Learned estimates of DFT results (not simulated directly)

ML-r2SCAN run on TlCu2F4 (C2/c) finished: formation energy = -1.68 eV/atom
ML-r2SCAN+rVV10 run on InAs (111)A/CsF (100) junction (remark: this method failed a lab check) finished: work of interfacial separation = 0.50 J/m2
ML-r2SCAN run on K6Ni12Sn3Bi3Sb2 (Pbcm) finished: estimated band gap E_g = 0.00 eV
ML-r2SCAN+rVV10 with HSE06 band edges run on Cs (110) on a HfPdSn (110) substrate (remark: this method failed a lab check) finished: barrier height Φ_Bn = 0.20 eV
ML-r2SCAN run on amorphous SiO2/HfO2 gate stack with 75% Y–25% Nd oxide dipole layer (remark: a learned potential made the glass; this method failed a lab check; the HfO2 is largely crystalline) finished: Vth change = -0.447 V
ML-r2SCAN run on Ti2GaO (P63/mmc), neutral O-site vacancy (V_O), O-rich conditions finished: E_f = 5.56 eV
ML-r2SCAN+rVV10 run on Ag3Sn2O3P6 (I-43m), (110) face finished: E_vac − E_VBM = 5.09 eV
ML-r2SCAN run on Li2ZnScF7 (Imm2) finished: valence-band hole effective mass = 3.9 m₀